Y3Sr3CuAgGa [P-6, #174] by ML-r2SCAN -> Debye temperature 189 K
V2Te9 [C2/c] by ML-r2SCAN+rVV10 -> Debye temperature 130 K